monoclinic C$_4$H$_7$LiF$_2$N$_2$O$_2$ in P2$_1$/c / ML-r2SCAN+rVV10 shifted to the HSE06 gap / birefringence at 589 nm 0.146
monoclinic Br1 Ga1 S2 Sn1 in P2$_1$/m / ML-r2SCAN+rVV10 shifted to the HSE06 gap / birefringence at 589 nm 0.28